# Estimates from a network trained on simulations for materials that may not exist

an In₀.₃₁₂₅Al₀.₂₅Ga₀.₄₃₇₅P/In₀.₀₆₂₅Ga₀.₉₃₇₅As₀.₈₇₅P₀.₁₂₅ heterostructure, (001) orientation, at the in-plane lattice constant of GaAs was studied in ML-HSE06 with spin–orbit coupling (remark: this method failed a lab check), where its VBO (first layer relative to the second layer) equals -0.52 eV.

ZrMo₂(111) [Fd-3m] on a GeO₂(100) [P4₂/mnm] substrate was studied in ML-r2SCAN+rVV10 with HSE06 band edges (remark: this method failed a lab check), where its n-type Schottky barrier equals -0.13 eV.

Within ML-r2SCAN, a dilute Co solute in Sc (space group Im-3m) is found to have a solution energy relative to the elemental solute of 0.28 eV.

TaC(100) [Fm-3m] on an YPtSb(110) [F-43m] substrate was studied in ML-r2SCAN+rVV10 (remark: this method failed a lab check), where its work of separation W_sep equals 1.60 J/m^2.